These calculated values have been blurred a little, so none is exact

With approximate HSE06, we obtain for a complex of S replacing an O atom and a vacant Hf site in monoclinic HfO2 [P21/c] (remark: S_O–v_Hf can rearrange into a lower defect) a transition level above valence band (-2/-4) of 3.36 eV.